These calculated values have been blurred a little, so none is exact

When the nearest-neighbour pair of substitutional Se on the Si site and the H interstitial in silicon is calculated with approximate HSE06, the stabilization energy of the pair in Se_Si(0) + H_i(+1) → Se_Si–H_i(+1) is 1.96 eV. We ran approximate HSE06 on the 1NN complex of the N-on-O substitution with the Sr_La substitutional defect in rhombohedral LaAlO3 (remark: N_O–Sr_La(+5) may not be converged) and found that its +5/+3 level, VBM-referenced is 0.37 eV. We ran approximate HSE06 on Se substituting for S next to Ti on the Mo site in bulk 2H-MoS2 and found that its binding energy at E_F = the conduction band's bottom is -0.13 eV. We ran approximate HSE06 on the C_O-Si_Hf complex in monoclinic HfO2 and found that its transition level below conduction band (+3/+2) is 3.12 eV.